Neural-network predictions for materials that may not exist (not calculations)

aluminum silicon lanthanum oxide glass (Al$_{0.77}$Si$_{0.17}$La$_{0.06}$O$_{1.585}$) was studied in an ML model of a learned potential, where its mass density (ρ) equals 3.09 g/cm³.
Within an ML model of a learned potential, LaSiTiON glass (19 at.% La, 17.4 at.% Si, 2.3 at.% Ti, 47.8 at.% O and 13.5 at.% N) is found to have a mass density (ρ) of 4.79 g/cm³.
Within an ML model of a learned potential, SiTiON glass (22 at.% Si, 12.4 at.% Ti, 59 at.% O and 6.6 at.% N) is found to have a mass density (ρ) of 2.78 g/cm³.
Within an ML model of a learned potential, Se-Si-P glass (29 at.% Si and 6 at.% P, balance Se) is found to have a mass density (ρ) of 3.08 g/cm³.
Within an ML model of a learned potential, silicon lanthanum aluminum oxide glass (La/(Si+La+Al) = 0.4, Al/(Si+La+Al) = 0.18) is found to have a mass density (ρ) of 4.21 g/cm³.
Within an ML model of a learned potential, tantalum aluminum lanthanum silicon oxide glass (Al/(Ta+Al+La+Si) = 0.29, La/(Ta+Al+La+Si) = 0.21, Si/(Ta+Al+La+Si) = 0.07) is found to have a mass density (ρ) of 5.97 g/cm³.
silicon scandium yttrium oxide glass (Si$_{0.93}$Sc$_{0.05}$Y$_{0.02}$O$_{1.965}$) was studied in an ML model of a learned potential, where its mass density (ρ) equals 2.27 g/cm³.
SiMgScON glass (21.4 at.% Si, 12 at.% Mg, 9.4 at.% Sc, 34.4 at.% O and 22.9 at.% N) was studied in an ML model of a learned potential, where its mass density (ρ) equals 3.04 g/cm³.
Within an ML model of a learned potential, amorphous As57Si39Ti4 oxide is found to have a mass density (ρ) of 3.01 g/cm³.
Within an ML model of a learned potential, silicon aluminum tantalum magnesium oxide glass (Al/(Si+Al+Ta+Mg) = 0.28, Ta/(Si+Al+Ta+Mg) = 0.05, Mg/(Si+Al+Ta+Mg) = 0.03) is found to have a mass density (ρ) of 2.60 g/cm³.
Within an ML model of a learned potential, silicon titanium magnesium oxide glass (Ti/(Si+Ti+Mg) = 0.35, Mg/(Si+Ti+Mg) = 0.28) is found to have a mass density (ρ) of 3.12 g/cm³.
Within an ML model of a learned potential, amorphous Ge28Sb20Se40S12 is found to have a mass density (ρ) of 4.64 g/cm³.